Machine-learning estimates, not calculations

crystal	theory	remark	result
P63mc GaN(0001)A on F-43m SiC(111)B	ML-r2SCAN+rVV10	-	separation work 7.1 J/m²
I4/mcm Fe2B(001) on Fm-3m TiC(100)	ML-r2SCAN+rVV10	-	separation work 4.17 J/m²
R-3c TeO3(01-12) on P21 Te2O5(001)	ML-r2SCAN+rVV10	-	separation work 2.12 J/m²
K(110)/monazite-type LaPO4(010)	ML-r2SCAN+rVV10	this method failed a lab check: a work of adhesion's change between two substrates	ideal work of separation (W_sep) 0.49 J/m²
Pb(111) on BiOCl(001) (matlockite structure)	ML-r2SCAN+rVV10	this method failed a lab check: a work of adhesion's change between two substrates	ideal work of separation (W_sep) 0.33 J/m²
P4/mmm MnAl(001)/Pm-3m BaSnO3(110)	ML-r2SCAN+rVV10	this method failed a lab check: work of separation	separation work 2.47 J/m²
Fd-3m LuRh2(111) on R-3m B6O(0001)	ML-r2SCAN+rVV10	this method failed a lab check: work of separation	separation work 4.53 J/m²
Fm-3m NaBr(100)/P212121 As2O5(100)	ML-r2SCAN+rVV10	-	separation work 0.63 J/m²
Pm-3m RuAl(100) on P4/mbm Ta3B2(100)	ML-r2SCAN+rVV10	-	separation work 6.3 J/m²
Fm-3m VN(100)/Pm-3m PrB6(111)	ML-r2SCAN+rVV10	-	separation work 1.37 J/m²
Fm-3m Pd(100) on Cmcm AgCuS(110)	ML-r2SCAN+rVV10	this method failed a lab check: work of separation	separation work 2.51 J/m²
Fm-3m Cu(111)/P213 FeSi(100)	ML-r2SCAN+rVV10	this method failed a lab check: work of separation	separation work 3.57 J/m²
Pnma YCrO3(100)/Fm-3m Rb2TeCl6(110)	ML-r2SCAN+rVV10	-	separation work 0.6 J/m²
R-3m CuInO2(01-12)/Cmcm CsCuO(110)	ML-r2SCAN+rVV10	-	separation work 0.5 J/m²
P4/mmm CoPt(100) on P-421c Pd4S(110)	ML-r2SCAN+rVV10	-	separation work 4.02 J/m²
Sc(0001)/β-YF3-type YF3(010)	ML-r2SCAN+rVV10	this method failed a lab check: a work of adhesion's change between two substrates	ideal work of separation (W_sep) 1 J/m²
Fm-3m Ir(111) on P63mc BeO(0001)A	ML-r2SCAN+rVV10	this method failed a lab check: work of separation	separation work 1.91 J/m²
I-42m V3S(110) on P21/c Pt5Se4(001)	ML-r2SCAN+rVV10	-	separation work 2.24 J/m²
Pm-3m AuZn(111) on P-3m1 PtSe2(0001)	ML-r2SCAN+rVV10	-	separation work 0.95 J/m²
P21/m TaS3(10-1) on P-6m2 ZrTe(10-11)	ML-r2SCAN+rVV10	-	separation work 1.43 J/m²
Fddd TiSi2(111)/Pnma GaO2H(100)	ML-r2SCAN+rVV10	this method failed a lab check: work of separation	separation work 0.52 J/m²
Pnma Cr3C2(100)/Pa-3 CuS2(100)	ML-r2SCAN+rVV10	-	separation work 3.65 J/m²
Cmcm SnSe(010)/P63/mmc BN(0001)	ML-r2SCAN+rVV10	-	separation work 0.33 J/m²
Pnma IrGe(001)/P21/c MoO2(10-1)	ML-r2SCAN+rVV10	-	separation work 1.07 J/m²